# Machine-learning estimates for materials that may not exist

## PbS(110) grown on AgAlSe2(101), lattice match 3
ML-r2SCAN+rVV10 with HSE06 band edges results
valence band discontinuity ΔEv (positive if higher in PbS): 0.60 eV

## Pm-3m KZnF3(100) on P-6m2 GaSe(0001), fit 2
ML-r2SCAN+rVV10 with HSE06 band edges results
valence band discontinuity ΔEv (positive if higher in KZnF3): -2.32 eV

## ferroelectric orthorhombic ZrO2(110) grown on KNdTe2(10-14)
ML-r2SCAN+rVV10 with HSE06 band edges results
remark: 4f levels left out
valence band discontinuity ΔEv (positive if higher in ZrO2): -3.28 eV

## F-43m BeSe(110) on I4/mmm Tb2O2Te(102)
ML-r2SCAN+rVV10 with HSE06 band edges results
remark: 4f levels left out
valence band discontinuity ΔEv (positive if higher in BeSe): -1.15 eV

## Pn-3m Ag2O(110) on P63/mmc BN(0001)
ML-r2SCAN+rVV10 with HSE06 band edges results
valence band discontinuity ΔEv (positive if higher in Ag2O): 2.00 eV

## InGaAs2(112) [zincblende (110)] grown on SrCO3(101)
ML-r2SCAN+rVV10 with HSE06 band edges results
valence band discontinuity ΔEv (positive if higher in InGaAs2): 3.09 eV

## Fm-3m PbF2(111) on R-3m Ba3As2O8(0001), fit 2
ML-r2SCAN+rVV10 with HSE06 band edges results
valence band discontinuity ΔEv (positive if higher in PbF2): -0.76 eV

## CuGaS2(101) grown on ZnSe(110)
ML-r2SCAN+rVV10 with HSE06 band edges results
valence band discontinuity ΔEv (positive if higher in CuGaS2): 0.33 eV

## P63/mmc BN(0001) on C2/m PaOBr3(10-1)
ML-r2SCAN+rVV10 with HSE06 band edges results
valence band discontinuity ΔEv (positive if higher in BN): 0.92 eV

## CdSnP2(110) grown on MoSe2(0001)
ML-r2SCAN+rVV10 with HSE06 band edges results
valence band discontinuity ΔEv (positive if higher in CdSnP2): -0.12 eV

## P42/mnm SnO2(110) on P2/c GdTaO4(001)
ML-r2SCAN+rVV10 with HSE06 band edges results
remark: 4f levels left out
valence band discontinuity ΔEv (positive if higher in SnO2): 0.01 eV

## CaTiO3(100) grown on AgTcO4(112)
ML-r2SCAN+rVV10 with HSE06 band edges results
valence band discontinuity ΔEv (positive if higher in CaTiO3): 0.13 eV

## Bi2TeO6(010) grown on InGaSb2(001) [zincblende (100)]
ML-r2SCAN+rVV10 with HSE06 band edges results
valence band discontinuity ΔEv (positive if higher in Bi2TeO6): -2.58 eV

## Cd2GeAs4(001) grown on hexagonal MoTe2(0001)
ML-r2SCAN+rVV10 with HSE06 band edges results
valence band discontinuity ΔEv (positive if higher in Cd2GeAs4): 0.43 eV

## SiO2(100) (P4_32_12) grown on ThCl4(100)
ML-r2SCAN+rVV10 with HSE06 band edges results
valence band discontinuity ΔEv (positive if higher in SiO2): -0.92 eV

## Na2PtO2(011) grown on RbNdSe2(0001)
ML-r2SCAN+rVV10 with HSE06 band edges results
remark: 4f levels left out
valence band discontinuity ΔEv (positive if higher in Na2PtO2): 0.23 eV